Calculated results with some random noise added

approximate HSE06 hybrid DFT run on corundum (aluminum oxide), F-O pair (F_O–O_i) (remark: the host may rearrange around F_O–O_i(+2); the host may rearrange around F_O–O_i(+1)) finished: (+/2+) double donor level below the conduction band = 6.68 eV
approximate HSE06 hybrid DFT run on monoclinic zirconium dioxide (P2_1/c), Sr-vacancy pair (Sr_Zr–V_O) (remark: the host may rearrange around Sr_Zr–v_O(+2)) finished: (0/2+) transition level below the conduction band = 4.04 eV
approximate HSE06 hybrid DFT run on rhombohedral perovskite LAO, Hf-vacancy pair (Hf_Al–V_O) finished: (+/2+) double donor level below the conduction band = 2.22 eV
approximate HSE06 hybrid DFT run on rutile tin dioxide (P4_2/mnm), In-Nb pair (In_Sn–Nb_Sn) finished: (0/+) donor level below the conduction band = 2.73 eV
approximate HSE06 hybrid DFT run on InGaZnO4 (IGZO) (P2/m), Mg-N pair (Mg_Zn–N_O), modeled as an ordered alloy (remark: Mg_Zn–N_O(+4) has rearranged away from the named sites; Mg_Zn–N_O(+4) may not be converged) finished: (0/4+) transition level below the conduction band = 1.98 eV
approximate HSE06 hybrid DFT run on cubic aluminum arsenide, C-O pair (C_As–O_As) finished: (2-/0) transition level below the conduction band = 0.58 eV
approximate HSE06 hybrid DFT run on 4H-silicon carbide (P6_3mc), Sc-vacancy pair (Sc_Si–V_Si) (remark: Sc_Si–v_Si(-2) can rearrange into a lower defect; Sc_Si–v_Si(-3) can rearrange into a lower defect; Sc_Si–v_Si can rearrange into a lower defect) finished: (3-/2-) triple acceptor level below the conduction band = 0.58 eV
approximate HSE06 hybrid DFT run on diamond (carbon), Ge-C pair (Ge_C–C_i) finished: (-/0) acceptor level below the conduction band = 2.16 eV